Surrogate-model predictions

We ran ML-HSE06 on the Ta_B-V_B pair in h-BN (P63/mmc) (remark: shallow levels aren't counted) and found that its +2/+1 thermodynamic level (from VBM) is 0.29 eV. When Al substituting for Si paired with P replacing an O atom in orthorhombic Si2N2O is calculated with ML-predicted HSE06, the binding energy of the complex formed via Al_Si(+1) + P_O(+2) + h⁺ → Al_Si–P_O(+4) is 3.74 eV. We ran estimated r2SCAN on diffusing Br interstitials in charge state -1 in silicon and found that its energy barrier for diffusion (excluding formation) is 1.15 eV. When the In_Hf-Li_Hf complex in HfO2 (Pca21) is calculated with ML-predicted HSE06, the defect-pair binding energy for In_Hf(0) + Li_Hf(+1) → In_Hf–Li_Hf(+1) is 0.92 eV. We ran surrogate HSE06 on a nearest-neighbor pair of a Cr interstitial and a Ga_C substitution in C (Fd-3m) and found that its binding energy (positive if they attract) (Ga_C(-1) + Cr_i(0) → Ga_C–Cr_i(-1)) is 1.17 eV. When a complex of B substituting for C and substitutional Hf on the C sublattice in 4H-SiC is calculated with ML-predicted HSE06, the binding energy (attraction positive) for B_C(-1) + Hf_C(0) → B_C–Hf_C(-1) is 0.14 eV. We ran ML-r2SCAN on Ti_int in the +4 charge state in AlN (wurtzite) and found that its long-range migration barrier is 2.06 eV. When a complex of a strontium atom occupying a scandium site and zirconium at a scandium site in cubic Sc2O3 (Ia-3) is calculated with ML-predicted HSE06, the binding energy (positive if they attract) (between neutral defects) is 4.83 eV. We ran estimated HSE06 on a complex of substitutional Sr on the Ga sublattice and an extra, interstitial F atom in β-Ga2O3 and found that its energy lowering upon pairing, Sr_Ga(0) + F_i(0) → Sr_Ga–F_i(0) is 1.19 eV. We ran ML-predicted HSE06 on a Cr_i interstitial beside interstitial Cr in quartz-type GeO2 and found that its binding energy (positive if they attract) (Cr_i(0) + Cr_i(0) → Cr_i–Cr_i(0)) is 1.33 eV. When Li on Al's site next to Mo on Al's site in alpha-Al2O3 (R-3c) is calculated with ML-predicted HSE06, the binding energy with the Fermi level at the conduction band's bottom is -1.21 eV. We ran ML-predicted HSE06 on Te on the N sublattice paired with a single Mn atom replacing Ga at nearest-neighbour distance in wurtzite GaN (remark: shallow levels aren't counted) and found that its transition level above valence band (+2/+1) is 0.5 eV. We ran ML-predicted HSE06 on the V_O-Fe_i complex in rutile TiO2 and found that its neutral-state association energy is 0.47 eV. When one Mg atom in place of a host In atom with substitutional Be on the In site as its nearest neighbour in bixbyite In2O3 is calculated with estimated HSE06 (remark: shallow levels aren't counted), the +1/0 level relative to the VBM is 0.84 eV. When the interstitial C atom in the 0 charge state in β-Si3N4 is calculated with surrogate r2SCAN, the migration energy is 1.13 eV. We ran estimated HSE06 on Cl on O's site next to Cu on Zr's site in monoclinic ZrO2 and found that its binding energy (positive if they attract) (Cl_O(+1) + Cu_Zr(0) → Cl_O–Cu_Zr(+1)) is 1.66 eV. We ran ML-predicted HSE06 on an iron atom occupying a lanthanum site paired with a Cu_i interstitial in rhombohedral LaAlO3 (R-3c) (remark: shallow levels aren't counted) and found that its ε(+4/+3) above the valence band maximum is 0.14 eV. We ran ML-predicted HSE06 on substitutional hafnium on the aluminum sublattice paired with substitutional hafnium on the aluminum sublattice in zinc-blende AlAs (F-43m) and found that its pair binding energy for a Fermi level at the valence band's top is -0.25 eV. We ran ML-estimated HSE06 on a single Co interstitial adjacent to substitutional Zn on the Ga site in crystalline InGaZnO4, with Ga and Zn ordered in rows and found that its binding energy at E_F = the valence band's top is 0.88 eV. We ran estimated HSE06 on F_As bound to a nearest-neighbour As vacancy with charge -1 in GaAs (zinc-blende) and found that its migration barrier is 2.58 eV. We ran ML-predicted HSE06 on a nearest-neighbor pair of substitutional Si on the Hf sublattice and an In atom occupying a Si site in HfSiO4 (I41/amd) and found that its binding energy in the neutral charge state is 1.32 eV. When the +5 state of diffusing Ta interstitials in BeO (P63mc) (wurtzite) is calculated with ML-estimated HSE06, the energy barrier for diffusion (excluding formation) is 3.41 eV. We ran estimated HSE06 on Zn on the Y sublattice in the first coordination shell of a single Hf atom replacing Y in bixbyite Y2O3 (remark: shallow levels aren't counted) and found that its ε(+1/0) above the valence band maximum is 0.84 eV. When an extra, interstitial H atom paired with an extra, interstitial N atom in tetragonal SrTiO3 is calculated with ML-predicted HSE06 (remark: shallow levels aren't counted), the ε(+3/+2) − E_V is 1.32 eV.